compound  theory  remark  Schottky barrier Φn [eV]
3C-SiC(110)–V₃Ge interface  ML-r2SCAN with HSE06 band edges  this method failed a lab check  0.4
InGaP₂(001)–HfIr₃ interface  ML-r2SCAN with HSE06 band edges  this method failed a lab check  0.7
H-terminated diamond(111)–NbRh₃ interface  ML-r2SCAN with HSE06 band edges  this method failed a lab check  4.4
CdS(10-10)–Mg₂Cu interface  ML-r2SCAN with HSE06 band edges  this method failed a lab check  -0.1
AlGaN₂(0001)–Ta₃Sb interface  ML-r2SCAN with HSE06 band edges  this method failed a lab check  1.2
Si(100)–CaAg interface, with Ag segregation  ML-r2SCAN with HSE06 band edges  this method failed a lab check  0.3
Si(111)–Nb₃Os interface, with Ga segregation  ML-r2SCAN with HSE06 band edges  this method failed a lab check  0.5
c-BN(001)–MnB interface  ML-r2SCAN with HSE06 band edges  this method failed a lab check  3.0
O-terminated diamond(100)–Y₂C interface  ML-r2SCAN with HSE06 band edges  this method failed a lab check  3.9
Si(110)–WN interface, with Sb segregation  ML-r2SCAN with HSE06 band edges  this method failed a lab check  0.2
AlN(0001)–ErZn₁₂ interface  ML-r2SCAN with HSE06 band edges  this method failed a lab check; 4f levels left out  2.5
Si(110)–Er₅Si₃ interface  ML-r2SCAN with HSE06 band edges  this method failed a lab check; 4f levels left out  0.4
InGaAs₂(110)–YIr interface  ML-r2SCAN with HSE06 band edges  this method failed a lab check  -0.2
AlN(000-1)–PdTe₂ interface  ML-r2SCAN with HSE06 band edges  this method failed a lab check  3.4
GaSb(100)–TaMoN interface  ML-r2SCAN with HSE06 band edges  this method failed a lab check  0.4
La3In on Si(001)  ML-r2SCAN with HSE06 band edges  this method failed a lab check  0.1
BeTe(110)–Ca₃Au interface  ML-r2SCAN with HSE06 band edges  this method failed a lab check  1.0
AuCu on GaN(10-10)  ML-r2SCAN with HSE06 band edges  this method failed a lab check  1.4
Si(100)–CrSi interface  ML-r2SCAN with HSE06 band edges  this method failed a lab check  0.6
ZnO(0001)–NiAl interface  ML-r2SCAN with HSE06 band edges  this method failed a lab check  -0.8
TaPt2 on Si(111), with segregated S  ML-r2SCAN with HSE06 band edges  this method failed a lab check  0.5
BP(110)–RhAs interface  ML-r2SCAN with HSE06 band edges  this method failed a lab check  1.3
InAlAs₂(001)–CrB interface  ML-r2SCAN with HSE06 band edges  this method failed a lab check  0.6
YH2 on AlGaAs2(001)  ML-r2SCAN with HSE06 band edges  this method failed a lab check  0.6
BP(110)–Sc₂Pt interface  ML-r2SCAN with HSE06 band edges  this method failed a lab check  1.2
6H-SiC(000-1)–TiNi₂Ga interface  ML-r2SCAN with HSE06 band edges  this method failed a lab check  1.0
YIr on diamond(111)  ML-r2SCAN with HSE06 band edges  this method failed a lab check  4.2
BeTe(001)–LaIr₂ interface  ML-r2SCAN with HSE06 band edges  this method failed a lab check  1.6
ZrRu on Si(111), with segregated C  ML-r2SCAN with HSE06 band edges  this method failed a lab check  0.4
ZnO(0001)–Os interface  ML-r2SCAN with HSE06 band edges  this method failed a lab check  0.9
ZnTe(001)–Y₂C interface  ML-r2SCAN with HSE06 band edges  this method failed a lab check  0.6
Ni3Sn4 on F-terminated diamond(001)  ML-r2SCAN with HSE06 band edges  this method failed a lab check  1.4